Estimated by a model fitted to DFT

At the ML-predicted HSE06 level, B incorporated on the Hf sublattice adjacent to Mg incorporated on the Hf sublattice in hafnium oxide (Pca21) shows a binding energy (positive if they attract) (B_Hf(-3) + Mg_Hf(-2) → B_Hf–Mg_Hf(-5)) of -0.51 eV.
According to ML-HSE06, Hf on C's site next to O on C's site in 4H-SiC (P63mc) has a binding energy (positive if they attract) (between neutral defects) of 1.56 eV.